Estimated by a model fitted to DFT

crystal  symmetry  system  theory  remark  result
4H-SiC  -  substitutional vanadium on the C site paired with substitutional Mo on the Si site  ML-estimated HSE06 hybrid DFT  -  complex binding energy (energy cost of separating the pair) for Mo_Si⁰ + vanadium_C⁰ ⇌ (Mo_Si–vanadium_C)⁰ 1.18 eV
zinc-blende SiGe  F-43m  vacancy of Ge next to interstitial K, an ordered alloy  ML-estimated HSE06 hybrid DFT  shallow levels aren't counted  trap level E_t − E_v (1-/2-) 0.81 eV
ferroelectric orthorhombic HfO2  -  Li_Hf-Ca_Hf  estimated HSE06 hybrid DFT  shallow levels aren't counted  trap level E_t − E_v (3-/5-) 2.29 eV
w-AlN  -  Zn_Al-Mn_Al  ML-HSE06 hybrid DFT  -  complex binding energy (energy cost of separating the pair) for Mn_Al¹⁺ + Zn_Al¹⁻ ⇌ (Mn_Al–Zn_Al)⁰ 0.71 eV
SnO  P4/nmm  Mn migration by the interstitial mechanism, tetragonal, charge +3  ML-estimated r2SCAN meta-GGA  -  migration barrier 0.67 eV
bixbyite In2O3  Ia-3  As on O's site next to Hf on In's site  ML-HSE06 hybrid DFT  -  complex binding energy (energy cost of separating the pair) for As_O¹⁺ + Hf_In¹⁺ ⇌ (As_O–Hf_In)²⁺ -0.22 eV
InP  F-43m  Nb migration by the vacancy mechanism, zinc-blende, on In's site, paired with a vacancy of In, charge -2  surrogate r2SCAN meta-GGA  -  migration barrier 1.83 eV
anatase (TiO2)  -  Si_Ti-Al_Ti  ML-predicted HSE06 hybrid DFT  -  complex binding energy (energy cost of separating the pair) for Al_Ti⁰ + Si_Ti⁰ ⇌ (Al_Ti–Si_Ti)⁰ 0.31 eV
monoclinic Ga2O3  -  N_O-Ag_Ga  estimated HSE06 hybrid DFT  -  complex binding energy (energy cost of separating the pair) for Fermi level at the host's own trapped hole's level 1.96 eV
BN  F-43m  Zr on B's site next to interstitial F  ML-HSE06 hybrid DFT  shallow levels aren't counted  trap level E_t − E_v (2+/1+) 0.37 eV
CuAu-I ordered InGaAs2  -  Fe_i-Zn_In, an ordered alloy  ML-HSE06 hybrid DFT  -  complex binding energy (energy cost of separating the pair) for Zn_In¹⁻ + Fe_i¹⁺ + h⁺ ⇌ (Zn_In–Fe_i)¹⁺ 0.51 eV
corundum Al2O3  -  Pd diffusing interstitially, 1+ charge state  surrogate r2SCAN meta-GGA  -  migration barrier 1.94 eV